# Machine-learning estimates for possibly hypothetical materials (not first-principles results)

Formula, Functional, Remark, CBO (insulator minus the semiconductor) [eV]
a-Y0.8B0.2O1.5 on 1L MoS2, ML-r2SCAN with hybrid band edges, a learned potential made the glass; this method failed a lab check, 3.6
a-Ti0.6Pb0.4O2 on 4H-SiC, ML-r2SCAN with hybrid band edges, a learned potential made the glass; this method failed a lab check, -0.4
a-Y0.9La0.1O1.5 on SiGe, ML-r2SCAN with hybrid band edges, a learned potential made the glass; this method failed a lab check, 1.9
a-Ga0.8Zr0.2O0.97N0.42 on 4H-SiC, ML-r2SCAN with hybrid band edges, a learned potential made the glass; this method failed a lab check, -0.8
a-Ga2O3 on InSb, ML-r2SCAN with hybrid band edges, a learned potential made the glass; this method failed a lab check, 1.0
a-Lu0.8Ti0.2O1.6 on GaN, ML-r2SCAN with hybrid band edges, a learned potential made the glass; this method failed a lab check, 1.4
a-Si0.7Ga0.3O0.74N0.74 on 4H-SiC, ML-r2SCAN with hybrid band edges, a learned potential made the glass; this method failed a lab check, 1.1
a-Dy0.7Ga0.3O1.09N0.27 on 1L MoS2, ML-r2SCAN with hybrid band edges, a learned potential made the glass; this method failed a lab check; 4f levels left out, 2.5
a-Zn0.7La0.3O0.84N0.21 on 1L WSe2, ML-r2SCAN with hybrid band edges, a learned potential made the glass; this method failed a lab check, 1.1
a-Be0.5Si0.5O1.29N0.14 on Si, ML-r2SCAN with hybrid band edges, a learned potential made the glass; this method failed a lab check, 2.6
a-NdO0.91N0.39 on 4H-SiC, ML-r2SCAN with hybrid band edges, a learned potential made the glass; this method failed a lab check; 4f levels left out, -0.6
a-La0.8B0.2O1.5 on GaN, ML-r2SCAN with hybrid band edges, a learned potential made the glass; this method failed a lab check, 2.0
a-B2O3 on Ge, ML-r2SCAN with hybrid band edges, a learned potential made the glass; this method failed a lab check, 4.9
a-Ge0.6Hf0.4O1.22N0.52 on SiGe, ML-r2SCAN with hybrid band edges, a learned potential made the glass; this method failed a lab check, 1.1
a-Ta2Ti2O9 on 1L WSe2, ML-r2SCAN with hybrid band edges, a learned potential made the glass; this method failed a lab check, -0.1
a-Y0.8Al0.2O1.5 on 1L WSe2, ML-r2SCAN with hybrid band edges, a learned potential made the glass; this method failed a lab check, 2.7
amorphous Ta0.7Zr0.3O2.35 on GaN, ML-r2SCAN with hybrid band edges, a learned potential made the glass; this method failed a lab check, 1.3
a-Ho2O3 on 1L MoSe2, "ML-r2SCAN with hybrid band edges, after melting in r2SCAN", this method failed a lab check; 4f levels left out, 2.8
amorphous Ti0.8B0.2O1.63N0.18 on GaN, ML-r2SCAN with hybrid band edges, a learned potential made the glass; this method failed a lab check, 0.7
amorphous Hf0.8Sr0.2O1.8 on 4H-SiC, ML-r2SCAN with hybrid band edges, a learned potential made the glass; this method failed a lab check, 0.7
a-Hf0.7Al0.3O1.13N0.48 on GaN, ML-r2SCAN with hybrid band edges, a learned potential made the glass; this method failed a lab check, 1.3
a-Ta2Zr2O9 on 1L MoS2, ML-r2SCAN with hybrid band edges, a learned potential made the glass; this method failed a lab check, 1.4
a-Sc2Zr2O7 on InP, ML-r2SCAN with hybrid band edges, a learned potential made the glass; this method failed a lab check, 2.3
amorphous Hf0.9La0.1O1.95 on SiGe, ML-r2SCAN with hybrid band edges, a learned potential made the glass; this method failed a lab check, 2.1